Formula & Symmetry & Method & Remark & Minimal lattice thermal conductivity (k$_{min}$) [W/(m·K)] \\
\hline
ordered In$_{0.5}$Ga$_{0.5}$Ni$_{5}$Se$_{2}$ & #139 & ML-r²SCAN+rVV10 & probably metallic, and in good metals electrons carry most of the heat & 0.83 \\
Ni$_{3}$Mn(VO$_{4}$)$_{4}$ & #6 & ML-r²SCAN+U & - & 1.5 \\
Li$_{5}$ZnNi$_{3}$AsN & #81 & ML-r2SCAN & probably metallic, and in good metals electrons carry most of the heat & 1.3 \\
Ti$_{6}$Nb$_{6}$V$_{5}$B$_{20}$ & #1 & ML-r2SCAN & probably metallic, and in good metals electrons carry most of the heat & 2.6 \\
Zn$_{3}$Cu$_{3}$RuAu & #7 & ML-r2SCAN & probably metallic, and in good metals electrons carry most of the heat & 0.9 \\
SrAg(CO$_{3}$)$_{2}$ & #15 & ML-r2SCAN & - & 1.0 \\
V5N6 & P63/mcm & ML-r2SCAN & probably metallic, and in good metals electrons carry most of the heat & 2.8 \\
W10Si3B3 & Fmm2 & ML-r2SCAN & probably metallic, and in good metals electrons carry most of the heat & 1.2 \\
Th$_{3}$Pt$_{4}$ & #148 & ML-r2SCAN & probably metallic, and in good metals electrons carry most of the heat & 0.41 \\
C$_{4}$Cs$_{4}$CoN$_{2}$O$_{6}$V$_{2}$ & #15 & ML-r²SCAN+rVV10 & - & 0.53 \\
Sc$_{3}$OSe & #11 & ML-r2SCAN & probably metallic, and in good metals electrons carry most of the heat & 1.0 \\
ScZrCu$_{2}$ & #123 & ML-r2SCAN & probably metallic, and in good metals electrons carry most of the heat & 0.83 \\
MgSi$_{5}$Ni$_{4}$Sn$_{6}$ & #140 & ML-r2SCAN & probably metallic, and in good metals electrons carry most of the heat & 0.74 \\
LiGaHf$_{2}$O$_{6}$ & #15 & ML-r²SCAN+U & - & 1.2 \\
Pd3Cu & P4/mmm & ML-r2SCAN & probably metallic, and in good metals electrons carry most of the heat & 0.9 \\
Zr2Ti6AlVMo4 & P4/mmm & ML-r2SCAN & probably metallic, and in good metals electrons carry most of the heat & 0.8 \\
Ti$_{21}$Mn$_{10}$In$_{2}$Ir$_{6}$Rh$_{3}$ & #65 & ML-r2SCAN & probably metallic, and in good metals electrons carry most of the heat & 1.2 \\
NiBi$_{2}$ & #58 & ML-r2SCAN & probably metallic, and in good metals electrons carry most of the heat & 0.43 \\
ordered SrScSb$_{1.5}$As$_{1.5}$ & #5 & ML-r²SCAN+rVV10 & probably metallic, and in good metals electrons carry most of the heat & 0.51 \\
Ba$_{2}$Pd$_{4}$SnSb$_{3}$ & #107 & ML-r2SCAN & probably metallic, and in good metals electrons carry most of the heat & 0.49 \\
Cu(NH$_{3}$)$_{2}$Br$_{2}$ & #63 & ML-r²SCAN+rVV10 & - & 0.74 \\
Ca2MgPN & P21/m & ML-r2SCAN & - & 1.2 \\
TaNbCoMo & #64 & ML-r2SCAN & probably metallic, and in good metals electrons carry most of the heat & 1.0 \\
Mn$_{7}$VSi$_{16}$O$_{40}$ & #1 & ML-r²SCAN+U & - & 1.7 \\
InAl$_{2}$SnSe$_{6}$ & #15 & ML-r2SCAN & probably metallic, and in good metals electrons carry most of the heat & 0.49 \\
VWO$_{2}$S$_{2}$ & #187 & ML-r²SCAN+rVV10 & probably metallic, and in good metals electrons carry most of the heat & 0.9 \\
ScLi$_{2}$VO$_{6}$ & #146 & ML-r²SCAN+U & - & 1.7 \\
Mn$_{2}$RhGe & #216 & ML-r2SCAN & probably metallic, and in good metals electrons carry most of the heat & 0.78 \\
Ra$_{2}$Sr$_{2}$Cu$_{3}$HgO$_{8}$ & #123 & ML-r2SCAN & - & 0.79 \\
Ti$_{3}$InGa$_{2}$Mo$_{6}$Se$_{9}$ & #147 & ML-r²SCAN+rVV10 & probably metallic, and in good metals electrons carry most of the heat & 0.61 \\
CoRh5Zn4 & P4/mmm & ML-r2SCAN & probably metallic, and in good metals electrons carry most of the heat & 1.1 \\
Pt$_{4}$GaY$_{3}$ & #146 & ML-r2SCAN & probably metallic, and in good metals electrons carry most of the heat & 0.55 \\